ZrRu on β-Ga2O3(100) / ML-r2SCAN with HSE06 band edges (remark: this method failed a lab check) / p-type Schottky barrier height: 4.08 eV
ZrIr3 on top of diamond (001) / ML-r2SCAN with HSE06 band edges (remark: this method failed a lab check) / p-type Schottky barrier height: 1.07 eV
ZrMo2 on top of SiGe (001) / ML-r2SCAN with HSE06 band edges (remark: this method failed a lab check) / p-type Schottky barrier height: 0.56 eV
YGa6 on top of Si (110) / ML-r2SCAN with HSE06 band edges (remark: this method failed a lab check) / p-type Schottky barrier height: 0.58 eV
WP2 on top of BP (110) / ML-r2SCAN with HSE06 band edges (remark: this method failed a lab check) / p-type Schottky barrier height: 0.78 eV
MoRh3 on top of AlN (10-10) / ML-r2SCAN with HSE06 band edges (remark: this method failed a lab check) / p-type Schottky barrier height: 2.59 eV
Rh2P on top of 6H-SiC (0001) / ML-r2SCAN with HSE06 band edges (remark: this method failed a lab check) / p-type Schottky barrier height: 1.78 eV
ReO3 on top of Ge (001) / ML-r2SCAN with HSE06 band edges (remark: this method failed a lab check) / p-type Schottky barrier height: 0.15 eV
PdPb2 on top of SiGe (110) / ML-r2SCAN with HSE06 band edges (remark: this method failed a lab check) / p-type Schottky barrier height: 0.21 eV
ScAl3 on top of diamond (001) / ML-r2SCAN with HSE06 band edges (remark: this method failed a lab check) / p-type Schottky barrier height: 1.16 eV
ScPt3 on GaN(10-10) / ML-r2SCAN with HSE06 band edges (remark: this method failed a lab check) / p-type Schottky barrier height: 2.06 eV
Ni2P on InGaP2(001) / ML-r2SCAN with HSE06 band edges (remark: this method failed a lab check) / p-type Schottky barrier height: 0.83 eV
ScP on top of AlN (10-10) / ML-r2SCAN with HSE06 band edges (remark: this method failed a lab check) / p-type Schottky barrier height: 3.09 eV
CrB on diamond(001) / ML-r2SCAN with HSE06 band edges (remark: this method failed a lab check) / p-type Schottky barrier height: 1.09 eV
YB12 on top of Si (001), with interfacial Mg / ML-r2SCAN with HSE06 band edges (remark: this method failed a lab check) / p-type Schottky barrier height: 0.77 eV
HfAl3 on top of ZnS (001) / ML-r2SCAN with HSE06 band edges (remark: this method failed a lab check) / p-type Schottky barrier height: 2.39 eV